Output of a DFT surrogate for possibly hypothetical materials (not calculations).

compound; method; remark; work of separation W_sep [J m-2]
ZrSi2(021) on top of SiS2(110), fit 2; ML-r2SCAN+rVV10; this method failed a lab check; 0.16
rhombohedral MoS2(0001) on top of Ba3GeO(010); ML-r2SCAN+rVV10; this method failed a lab check; 0.69